Compound	Method	Remark	Estimated Tauc gap energy ET [eV]
a-Te–B–La–O (15.2 at.% Te, 13.7 at.% B, 8.1 at.% La and 63 at.% O)	ML-r2SCAN with HSE06's shift	a learned potential made the glass; this method failed a lab check	3.99
amorphous Fe91La6Al3 oxide	ML-r2SCAN with HSE06's shift	a learned potential made the glass; this method failed a lab check	3.88
amorphous Co81Mg19 oxide	ML-r2SCAN with HSE06's shift	a learned potential made the glass; this method failed a lab check	3.67
amorphous Ta42Al26La21Bi11 oxide	ML-r2SCAN with HSE06's shift	a learned potential made the glass; this method failed a lab check	4.59
a-GeSeS (atomic ratio Ge:Se:S = 23:58:19)	ML-r2SCAN with HSE06's shift	a learned potential made the glass; this method failed a lab check	1.89
a-In–Al–Ba–O–N (28.6 at.% In, 8.5 at.% Al, 7.6 at.% Ba, 39.2 at.% O and 16 at.% N)	ML-r2SCAN with HSE06's shift	a learned potential made the glass; this method failed a lab check	2.25
a-Zr–Ti–La–O (17.8 at.% Zr, 11 at.% Ti, 5.5 at.% La and 65.8 at.% O)	ML-r2SCAN with HSE06's shift	a learned potential made the glass; this method failed a lab check	4.44
amorphous Ta79Ga11La10 oxide	ML-r2SCAN with HSE06's shift	a learned potential made the glass; this method failed a lab check	4.76
a-Si–Y–B–Al–O–N (25.1 at.% Si, 5.2 at.% Y, 5.2 at.% B, 1.9 at.% Al, 50 at.% O and 12.5 at.% N)	ML-r2SCAN with HSE06's shift	a learned potential made the glass; this method failed a lab check	5.47
amorphous Al67La33 oxynitride with 5% N	ML-r2SCAN with HSE06's shift	a learned potential made the glass; this method failed a lab check	5.26
a-Zr–Sc–Al–O (28.8 at.% Zr, 2.7 at.% Sc, 2.7 at.% Al and 65.8 at.% O)	ML-r2SCAN with HSE06's shift	a learned potential made the glass; this method failed a lab check	5.14
a-Ga–La–Si–Sr–O (14.9 at.% Ga, 12.1 at.% La, 8.2 at.% Si, 3.9 at.% Sr and 60.9 at.% O)	ML-r2SCAN with HSE06's shift	a learned potential made the glass; this method failed a lab check	5.13
a-Ti–Al–O (29.4 at.% Ti, 4.8 at.% Al and 65.9 at.% O)	ML-r2SCAN with HSE06's shift	a learned potential made the glass; this method failed a lab check	4.03
a-Hf–Ta–O (23.3 at.% Hf, 8.6 at.% Ta and 68.1 at.% O)	ML-r2SCAN with HSE06's shift	a learned potential made the glass; this method failed a lab check	4.95
a-La–Nb–Zr–O (14.9 at.% La, 11.2 at.% Nb, 7.8 at.% Zr and 66 at.% O)	ML-r2SCAN with HSE06's shift	a learned potential made the glass; this method failed a lab check	4.66
amorphous Al86Zr14 oxide	ML-r2SCAN with HSE06's shift	a learned potential made the glass; this method failed a lab check	5.63
amorphous Ga30Si43Se27	ML-r2SCAN with HSE06's shift	a learned potential made the glass; this method failed a lab check	1.27
a-Ti–Si–Sr–Al–O (11.9 at.% Ti, 10.4 at.% Si, 7.4 at.% Sr, 7.4 at.% Al and 63 at.% O)	ML-r2SCAN with HSE06's shift	a learned potential made the glass; this method failed a lab check	4.62
amorphous B45Al31Ir24 oxide	ML-r2SCAN with HSE06's shift	a learned potential made the glass; this method failed a lab check	4.50
a-AsTeSe (atomic ratio As:Te:Se = 12:37:51)	ML-r2SCAN with HSE06's shift	a learned potential made the glass; this method failed a lab check	0.85
a-AgGeSeS (atomic ratio Ag:Ge:Se:S = 24:40:16:20)	ML-r2SCAN with HSE06's shift	a learned potential made the glass; this method failed a lab check	0.52
amorphous Si81La16Pd3 oxide	ML-r2SCAN with HSE06's shift	a learned potential made the glass; this method failed a lab check	5.84
a-Hf–Al–Ta–O (25.1 at.% Hf, 4.7 at.% Al, 3.7 at.% Ta and 66.5 at.% O)	ML-r2SCAN with HSE06's shift	a learned potential made the glass; this method failed a lab check	5.13
a-GeAsTe (atomic ratio Ge:As:Te = 17:27:56)	ML-r2SCAN with HSE06's shift	a learned potential made the glass; this method failed a lab check	0.68